Neural-network predictions for possibly hypothetical materials (not calculations).

ML-r2SCAN+rVV10 with HSE06 band edges predicts that orthorhombic Y₃TaO₇(010) covered by PbFCl-type BaHCl(101) has a conduction band step from Y₃TaO₇ to BaHCl of -0.23 eV.

ML-r2SCAN+rVV10 with HSE06 band edges gives Cmcm BaCu4S3(010) on Pbca HfO2(010) a conduction band step from HfO₂ to BaCu₄S₃ of -1.09 eV.

ML-r2SCAN+rVV10 with HSE06 band edges predicts that monoclinic Ga₂O₃(100) covered by trigonal La₂O₃(0001) has a conduction band step from Ga₂O₃ to La₂O₃ of 1.88 eV.

ML-r2SCAN+rVV10 with HSE06 band edges predicts that TiO₂(101) (I4₁/amd) covered by orthorhombic CsO(010) has a conduction band step from TiO₂ to CsO of 2.33 eV.

ML-r2SCAN+rVV10 with HSE06 band edges gives P42/mnm MgF2(110) on P63/mmc WSe2(0001) a conduction band step from WSe₂ to MgF₂ of 1.99 eV.

ML-r2SCAN+rVV10 with HSE06 band edges gives tetragonal Bi₂O₂Se(103) covered by tetragonal AlInP₂(100) [zincblende (110)] a conduction band step from Bi₂O₂Se to AlInP₂ of 1.65 eV.

ML-r2SCAN+rVV10 with HSE06 band edges gives orthorhombic ScAlN₂(010) [wurtzite (10-10)] covered by cubic MgS(100) a conduction band step from ScAlN₂ to MgS of -0.68 eV.

ML-r2SCAN+rVV10 with HSE06 band edges predicts that α-SnWO₄(010) covered by cubic MgSe₂(100) has a conduction band step from SnWO₄ to MgSe₂ of 0.85 eV.

ML-r2SCAN+rVV10 with HSE06 band edges gives cubic LaN(100) covered by cubic Lu₂O₃(110) a conduction band step from LaN to Lu₂O₃ of 2.30 eV.

ML-r2SCAN+rVV10 with HSE06 band edges predicts that Fm-3m PbF2(110) on I-42d CdSnP2(100) has a conduction band step from CdSnP₂ to PbF₂ of 1.64 eV.

ML-r2SCAN+rVV10 with HSE06 band edges gives δ-ZnCl₂(010) covered by half-Heusler LiZnN(110) a conduction band step from ZnCl₂ to LiZnN of -0.74 eV.

ML-r2SCAN+rVV10 with HSE06 band edges gives cubic GaN(100) covered by rhombohedral IrF₃(101̄1) a conduction band step from GaN to IrF₃ of 0.91 eV.

ML-r2SCAN+rVV10 with HSE06 band edges predicts that F-43m ZnSe(110) on P63/mmc InSe(0001) has a conduction band step from InSe to ZnSe of 0.81 eV.

ML-r2SCAN+rVV10 with HSE06 band edges gives antifluorite Mg₂Si(110) covered by cubic BeS(110), fit 2 a conduction band step from Mg₂Si to BeS of 1.18 eV.

ML-r2SCAN+rVV10 with HSE06 band edges gives cubic CoAl₂O₄(111) covered by cubic RbAu(110) a conduction band step from CoAl₂O₄ to RbAu of -3.00 eV.

ML-r2SCAN+rVV10 with HSE06 band edges predicts that hexagonal Al₅C₃N(0001) covered by cubic ZnS(100) has a conduction band step from Al₅C₃N to ZnS of 0.35 eV.

ML-r2SCAN+rVV10 with HSE06 band edges predicts that orthorhombic Rh₂S₃(100) covered by cubic PbS(100) has a conduction band step from Rh₂S₃ to PbS of -0.46 eV.

ML-r2SCAN+rVV10 with HSE06 band edges gives MoSi2-type OsAl₂(001) covered by tetragonal SrAu₂O₄(112), fit 2 a conduction band step from OsAl₂ to SrAu₂O₄ of 0.41 eV.

ML-r2SCAN+rVV10 with HSE06 band edges gives Fm-3m Li3Sb(111) on R-3m TlBiS2(0001) a conduction band step from TlBiS₂ to Li₃Sb of 1.65 eV.

ML-r2SCAN+rVV10 with HSE06 band edges gives tetragonal SnO₂(100) covered by β-Zr₂N₂S(0001) a conduction band step from SnO₂ to Zr₂N₂S of 1.14 eV.

ML-r2SCAN+rVV10 with HSE06 band edges gives NaLaS₂(101̄4) (R3̄m) covered by tetragonal SrHBr(001) a conduction band step from NaLaS₂ to SrHBr of 0.53 eV.

ML-r2SCAN+rVV10 with HSE06 band edges gives orthorhombic LaOS(201) covered by SnSe(010) (Cmcm) a conduction band step from LaOS to SnSe of -1.19 eV.

ML-r2SCAN+rVV10 with HSE06 band edges predicts that R-3m NaInSe2(11-20) on I4/mmm CaO2(001) has a conduction band step from CaO₂ to NaInSe₂ of -2.31 eV.

ML-r2SCAN+rVV10 with HSE06 band edges gives Ibam SiSe2(010) on Pm-3m SrTiO3(110) a conduction band step from SrTiO₃ to SiSe₂ of -0.06 eV.

ML-r2SCAN+rVV10 with HSE06 band edges predicts that cubic CdTe(100) covered by chalcopyrite MgGeP₂(110) has a conduction band step from CdTe to MgGeP₂ of 0.58 eV.

ML-r2SCAN+rVV10 with HSE06 band edges predicts that Cmc21 BaMgF4(010) on Pa-3 MgTe2(100) has a conduction band step from MgTe₂ to BaMgF₄ of 2.40 eV.

ML-r2SCAN+rVV10 with HSE06 band edges predicts that orthorhombic TlF₃(010) covered by hexagonal AgCoO₂(0001) has a conduction band step from TlF₃ to AgCoO₂ of 1.96 eV.

ML-r2SCAN+rVV10 with HSE06 band edges gives cubic SrTiO₃(100) covered by orthorhombic Rb₂ZnCl₄(001) a conduction band step from SrTiO₃ to Rb₂ZnCl₄ of 1.90 eV.

ML-r2SCAN+rVV10 with HSE06 band edges predicts that orthorhombic La₄O₄Se₃(110) covered by trirutile MgSb₂O₆(100) has a conduction band step from La₄O₄Se₃ to MgSb₂O₆ of -1.64 eV.

ML-r2SCAN+rVV10 with HSE06 band edges gives orthorhombic Gd₃GaO₆(110) covered by tetragonal Cu₂ZnGeS₄(001) (remark: 4f levels left out) a conduction band step from Gd₃GaO₆ to Cu₂ZnGeS₄ of -1.87 eV.

ML-r2SCAN+rVV10 with HSE06 band edges predicts that SiC(110) (F4̄3m) covered by cubic Ar(100) has a conduction band step from SiC to Ar of 3.58 eV.

ML-r2SCAN+rVV10 with HSE06 band edges predicts that cubic Ge(110) covered by cubic Li₂Te(110), fit 3 has a conduction band step from Ge to Li₂Te of 0.50 eV.